Surrogate-model predictions

Compound  Functional  Remark  Work of separation [J/m²]
R-3m Bi2Se3(0001) on R-3m RbLaO2(0001)  ML-estimated r2SCAN+rVV10  -  0.3
orthorhombic VB(111) with a rock-salt ErAs(100) overlayer  ML-estimated r2SCAN+rVV10  -  2.3
cubic Mg2Sn(110) with a cubic V3Sb(110) overlayer  ML-estimated r2SCAN+rVV10  this method failed a lab check: work of separation  2.7
hexagonal Pt2B(10-10) with a cubic Ti2C(111) overlayer  ML-estimated r2SCAN+rVV10  -  5.7
Sb(0001) on top of fluorite-type BaF2(110)  ML-estimated r2SCAN+rVV10  this method failed a lab check: a work of adhesion's change between two substrates  0.2
tetragonal Cu2CdSiTe4(103) with an orthorhombic Zr3AlN(001) overlayer  ML-estimated r2SCAN+rVV10  this method failed a lab check: work of separation  2.2
orthorhombic Si2N2O(100) with a pyroxene-type BiGaO3(010) overlayer  ML-estimated r2SCAN+rVV10  -  0.6
Ir(001) on top of ζ-Fe2N-type V2C(111)  ML-estimated r2SCAN+rVV10  this method has passed no lab check, and failed one on pairs that react  5.2
orthorhombic BaI2(100) with a cubic Nb3Pt(110) overlayer  ML-estimated r2SCAN+rVV10  this method failed a lab check: work of separation  0.9
P63/mmc Co(10-11) on Pm-3m HoHg(111)  ML-estimated r2SCAN+rVV10  -  3
hexagonal PrBr3(10-10) with a tetragonal CrO2(101) overlayer  ML-estimated r2SCAN+rVV10  this method failed a lab check: work of separation  0.6
cubic Fe(100) with a fcc Pd(100) overlayer  ML-estimated r2SCAN+rVV10  -  4.9
Im-3m Cs(110) on Fm-3m Ag(100)  ML-estimated r2SCAN+rVV10  -  0.8
In(101) on top of orthorhombic perovskite-type LaInO3(010)  ML-estimated r2SCAN+rVV10  this method failed a lab check: a work of adhesion's change between two substrates  2
hexagonal TaB2(10-11) with a rutile RuO2(100) overlayer  ML-estimated r2SCAN+rVV10  -  2.9
tetragonal Ir3Si(110) with a rhombohedral MoB2(10-14) overlayer  ML-estimated r2SCAN+rVV10  -  4.8
monoclinic NbTe2(10-1) with an orthorhombic PtGe(001) overlayer  ML-estimated r2SCAN+rVV10  -  0.5
orthorhombic YGe3(001) with a tetragonal SrNb4O6(001) overlayer  ML-estimated r2SCAN+rVV10  -  1.2
defect chalcopyrite ZnIn2Se4(001) with a cubic Si(100) overlayer  ML-estimated r2SCAN+rVV10  -  1.5
P4/mmm NbIr(110) on Pnma SrNbO3(010)  ML-estimated r2SCAN+rVV10  -  3.7
cubic ScPd3(111) with an orthorhombic BaAg2(011) overlayer  ML-estimated r2SCAN+rVV10  -  2
CsCl-type SmRh(111) with a hexagonal Ru(0001) overlayer  ML-estimated r2SCAN+rVV10  -  3.7
tetragonal NiF2(110) with a cubic Na2S(110) overlayer  ML-estimated r2SCAN+rVV10  -  1.1
Pm-3m SrHg(111) on Fm-3m LaSb(100)  ML-estimated r2SCAN+rVV10  -  1.1